Tl(0001)/hexagonal MoS2(0001) Schottky contact by ML-r2SCAN+rVV10 with HSE06 band edges (remark: this method failed a lab check) → n-type barrier height 0.35 eV
Re(10-11)/Mg2NF(100) Schottky contact, lattice match 3 by ML-r2SCAN+rVV10 with HSE06 band edges (remark: this method failed a lab check) → n-type barrier height 1.26 eV
I4/mmm In(101) on I-42d AgGaS2(101) by ML-r2SCAN+rVV10 with HSE06 band edges (remark: this method failed a lab check) → n-type barrier height 0.91 eV
Au(111)/CsN3(100) Schottky contact by ML-r2SCAN+rVV10 with HSE06 band edges (remark: this method failed a lab check) → n-type barrier height 3.36 eV
Ni2Si(100)/BaCu2O2(100) Schottky contact by ML-r2SCAN+rVV10 with HSE06 band edges (remark: this method failed a lab check) → n-type barrier height 1.05 eV
Fm-3m Pb(111) on Fm-3m CdF2(111) by ML-r2SCAN+rVV10 with HSE06 band edges (remark: this method failed a lab check) → n-type barrier height 0.18 eV
LaRh(111)/SrSi6N8(100) Schottky contact by ML-r2SCAN+rVV10 with HSE06 band edges (remark: this method failed a lab check) → n-type barrier height 1.91 eV
P41212 Ti5Si4(001) on Fm-3m K2O(111) by ML-r2SCAN+rVV10 with HSE06 band edges (remark: this method failed a lab check) → n-type barrier height 0.58 eV
LiGa(110)/InSb(111)A Schottky contact by ML-r2SCAN+rVV10 with HSE06 band edges (remark: this method failed a lab check) → n-type barrier height -0.11 eV
Sb(01-15)/Ca2AsI(10-14) Schottky contact by ML-r2SCAN+rVV10 with HSE06 band edges (remark: this method failed a lab check) → n-type barrier height 1.30 eV
Pm-3m VRh3(111) on P-3m1 HfS2(0001) by ML-r2SCAN+rVV10 with HSE06 band edges (remark: this method failed a lab check) → n-type barrier height 0.26 eV
Ti(0001)/CaO(100) Schottky contact by ML-r2SCAN+rVV10 with HSE06 band edges (remark: this method failed a lab check) → n-type barrier height 0.76 eV
P63/mmc Mg(0001) on Pbcn AlTaO4(010) by ML-r2SCAN+rVV10 with HSE06 band edges (remark: this method failed a lab check) → n-type barrier height 0.50 eV
IrO2(101)/NaI(100) Schottky contact by ML-r2SCAN+rVV10 with HSE06 band edges (remark: this method failed a lab check) → n-type barrier height 2.51 eV
SrMg(100)/GaP(110) Schottky contact by ML-r2SCAN+rVV10 with HSE06 band edges (remark: this method failed a lab check) → n-type barrier height 1.17 eV
Fm-3m Pt(111) on P63/mmc MgMoN2(0001) by ML-r2SCAN+rVV10 with HSE06 band edges (remark: this method failed a lab check) → n-type barrier height 1.61 eV
Sr(0001)/CaCl2(110) Schottky contact by ML-r2SCAN+rVV10 with HSE06 band edges (remark: this method failed a lab check) → n-type barrier height 1.24 eV
W2B(101)/Sb2TeSe2(0001) Schottky contact by ML-r2SCAN+rVV10 with HSE06 band edges (remark: this method failed a lab check) → n-type barrier height -0.03 eV
Fm-3m Ir(111) on F-43m AlAs(111)A by ML-r2SCAN+rVV10 with HSE06 band edges (remark: this method failed a lab check) → n-type barrier height 1.03 eV
C2/m NbAs2(20-1) on P42/mnm FeF2(001) by ML-r2SCAN+rVV10 with HSE06 band edges (remark: this method failed a lab check) → n-type barrier height 2.08 eV
Ni3Ge(111)/BaO2H2(001) Schottky contact by ML-r2SCAN+rVV10 with HSE06 band edges (remark: this method failed a lab check) → n-type barrier height 3.21 eV
MnPd(001)/SeO2(100) Schottky contact by ML-r2SCAN+rVV10 with HSE06 band edges (remark: this method failed a lab check) → n-type barrier height 2.41 eV
Cu3Sn(021)/SiO2(001) [I-42d] Schottky contact by ML-r2SCAN+rVV10 with HSE06 band edges (remark: this method failed a lab check) → n-type barrier height 3.50 eV
Sn(110)/La2SiO5(010) Schottky contact by ML-r2SCAN+rVV10 with HSE06 band edges (remark: this method failed a lab check) → n-type barrier height 2.67 eV